Surrogate-model predictions for real and hypothetical materials (not first-principles results):

Task: estimate the ML-DFT (r2SCAN) result for the (001) surface of YCdSnSbO7 in I41/a (from the bulk band edges).
Answer: ionization potential 7.2 eV

Task: estimate the ML-hybrid DFT (HSE06) result for the (1-11) surface of Mg3Fe4V6O24 in P-1 (from the bulk band edges).
Answer: ionization potential 8.6 eV

Task: estimate the ML-r2SCAN+U result for the (001) surface of Ce2AlCrO6 in Pmm2 (from the bulk band edges).
Answer: ionization potential 3.6 eV

Q: What does ML-r2SCAN+rVV10 give for the (102) surface of MgSiP2 in I-42d (from the bulk band edges)?
A: The ionization potential is 5.7 eV.

Task: estimate the ML-hybrid DFT (HSE06) result for the (010) surface of CaFeInO4 in Cmcm (from the bulk band edges).
Answer: ionization potential 8.2 eV

Q: What does ML-DFT (r2SCAN) give for BaSiN2(101) in #122 (from the bulk band edges)?
A: The ionization potential is 2.2 eV.

Task: estimate the ML-hybrid DFT (HSE06) result for rubidium fluoride(210) in #225 (from the bulk band edges).
Answer: ionization potential 7.2 eV

Q: What does ML-DFT (r2SCAN) give for BaZn3In2O7(0001) in #186 (from the bulk band edges)?
A: The ionization potential is 4.5 eV.

Q: What does ML-hybrid DFT (HSE06) give for ordered Ga1.5Al0.5O3(100) in #15 (from the bulk band edges)?
A: The ionization potential is 8.1 eV.

Task: estimate the ML-r2SCAN+rVV10 result for Y2Te2S(011) in #71 (from the bulk band edges).
Answer: ionization potential 5.6 eV

Q: What does ML-DFT (r2SCAN) give for CaSn(TaO4)2(001) in #12 (from the bulk band edges)?
A: The ionization potential is 5.4 eV.

Task: estimate the ML-r2SCAN+rVV10 result for the (011) surface of SrLaGaSe4 in P21/m (from the bulk band edges).
Answer: ionization potential 4.9 eV